At the ML-r²SCAN+rVV10 with HSE06 band edges level, tetragonal TaO₂(100) on trigonal SrZn₂P₂(0001) (remark: this method failed a lab check) shows a Schottky barrier Φn of 0.84 eV.
According to ML-r2SCAN meta-GGA, Zn₅OS₄ (space group Cc) has an estimated band-gap energy of 2.00 eV.
At the ML-DFT (PBEsol) level, AlTa₃Se₆ (aluminum tantalum selenide) (space group P-62m) shows a bulk modulus B0 of 80 GPa.
At the ML-HSE06 hybrid DFT level, K₁₀Si₂Ni₂Ag₃As₃S₂₀(001) surface (space group P2₁) (from the bulk band edges) shows a VBM depth below vacuum of 5.23 eV.